Surrogate-model predictions for real and hypothetical materials (not first-principles results):

When C7H12O4 [P4322] is calculated with ML-DFT (PBEsol) (remark: without LO-TO splitting), the highest zone-center phonon frequency is 2978 cm⁻¹.